Rough figures, taken from calculations and perturbed at random.

Entry for Cd₀.₀₆₂₅Mg₀.₉₃₇₅S₀.₆₂₅Te₀.₃₇₅/Hg₀.₁₂₅Zn₀.₈₇₅Se₀.₇₅Te₀.₂₅ (substrate: InP(001)): approximate HSE06 with spin–orbit coupling valence band offset ΔE_v (positive if lower in Hg₀.₁₂₅Zn₀.₈₇₅Se₀.₇₅Te₀.₂₅) = -0.42 eV.
Property: valence band offset ΔE_v (positive if lower in In₀.₈₇₅Ga₀.₁₂₅As₀.₅₆₂₅P₀.₄₃₇₅); system: InP/In₀.₈₇₅Ga₀.₁₂₅As₀.₅₆₂₅P₀.₄₃₇₅ (substrate: InP(110)); approximate HSE06 with spin–orbit coupling value: -0.43 eV.
We report the approximate HSE06 with spin–orbit coupling valence band offset ΔE_v (positive if lower in Zn₀.₁₂₅Cd₀.₅Mg₀.₃₇₅S) for Mg₀.₈₁₂₅Zn₀.₁₈₇₅S/Zn₀.₁₂₅Cd₀.₅Mg₀.₃₇₅S (substrate: ZnSe(001)) as about -0.4 eV.
When ZnTe₀.₆₂₅S₀.₃₇₅/CdSe₀.₂₅S₀.₇₅ (substrate: InP(001)) is treated with approximate HSE06 with spin–orbit coupling, the valence band offset ΔE_v (positive if lower in CdS₀.₇₅Se₀.₂₅) is 0.64 eV.
Result for In₀.₁₂₅Al₀.₈₇₅As₀.₁₈₇₅P₀.₄₃₇₅Sb₀.₃₇₅/Al₀.₅₆₂₅In₀.₄₃₇₅As (substrate: InP(001)), approximate HSE06 with spin–orbit coupling level, valence band offset ΔE_v (positive if lower in In₀.₄₃₇₅Al₀.₅₆₂₅As): 0.4 eV.
The value we adopt for the approximate HSE06 with spin–orbit coupling valence band offset ΔE_v (positive if lower in In₀.₈₇₅Al₀.₁₂₅P) of InP₀.₆₂₅As₀.₃₇₅/Al₀.₁₂₅In₀.₈₇₅P (substrate: InP(001)) is 0.38 eV.
In the case of CdTe₀.₆₂₅Se₀.₃₇₅/CdTe (substrate: CdTe(001)), the valence band offset ΔE_v (positive if lower in CdTe) from approximate HSE06 with spin–orbit coupling is -0.18 eV.
For In₀.₃₁₂₅Al₀.₆₂₅Ga₀.₀₆₂₅As₀.₀₆₂₅P₀.₉₃₇₅/GaAs (substrate: GaAs(001)), the approximate HSE06 with spin–orbit coupling valence band offset ΔE_v (positive if lower in GaAs) is about -0.79 eV.
Within the approximate dielectric-dependent hybrid with spin–orbit coupling approximation, the valence band offset ΔE_v (positive if lower in LaScO₃) for LaSc₀.₂₅Ga₀.₇₅O₃/LaScO₃ (substrate: SrSnO₃(001)) takes the value 0.03 eV.
The table lists the approximate HSE06 with spin–orbit coupling valence band offset ΔE_v (positive if lower in Zn₀.₀₆₂₅Cd₀.₉₃₇₅S) for Mg₀.₇₅Hg₀.₂₅Se/Cd₀.₉₃₇₅Zn₀.₀₆₂₅S (substrate: InP(001)) as about 0.20 eV.
Approximate dielectric-dependent hybrid with spin–orbit coupling puts the valence band offset ΔE_v (positive if lower in β-Al₀.₇₅Ga₁.₂₅O₃) for β-Al₀.₂₅In₀.₂₅Ga₁.₅O₃/β-Ga₁.₂₅Al₀.₇₅O₃ (substrate: β-Ga₂O₃(010)) (remark: this method failed a lab check: barrier for holes) at -0.10 eV.
Based on approximate HSE06 with spin–orbit coupling, the valence band offset ΔE_v (positive if lower in Ge) for AlP₀.₁₂₅As₀.₈₇₅/Ge (substrate: GaAs(110)) is estimated at about -1.58 eV.
In approximate HSE06 with spin–orbit coupling, the valence band offset ΔE_v (positive if lower in InAs) associated with In₀.₃₁₂₅Ga₀.₆₈₇₅As₀.₃₇₅Sb₀.₆₂₅/InAs (substrate: InAs(001)) is about 0.5 eV.
We consider GaAs0.0625Sb0.9375/AlSb on InAs(110), for which the approximate HSE06 with spin–orbit coupling valence band offset ΔE_v (positive if lower in AlSb) is about 0.42 eV.
At the approximate dielectric-dependent hybrid with spin–orbit coupling level, the valence band offset ΔE_v (positive if lower in β-AlIn₀.₂₅Ga₀.₇₅O₃) for β-Al0.25Ga1.75O3/β-AlIn0.25Ga0.75O3 on β-AlIn0.25Ga0.75O3(001) (remark: this method failed a lab check: barrier for holes) is about 0.2 eV.
Approximate HSE06 with spin–orbit coupling predicts the valence band offset ΔE_v (positive if lower in Al₀.₁₈₇₅Ga₀.₈₁₂₅P₀.₅Sb₀.₅) for Ge/Al0.1875Ga0.8125P0.5Sb0.5 on Ge(110) to be about 0.3 eV.
Q: What is the approximate HSE06 with spin–orbit coupling valence band offset ΔE_v (positive if lower in AlP₀.₈₁₂₅Sb₀.₁₈₇₅) for GaP₀.₁₂₅As₀.₈₇₅/AlSb₀.₁₈₇₅P₀.₈₁₂₅ (substrate: AlP₀.₈₁₂₅Sb₀.₁₈₇₅(001))? A: about 0.28 eV.
When InAs0.5625P0.4375/In0.6875Al0.3125P on InP(001) is treated with approximate HSE06 with spin–orbit coupling, the valence band offset ΔE_v (positive if lower in In₀.₆₈₇₅Al₀.₃₁₂₅P) is 0.2 eV.
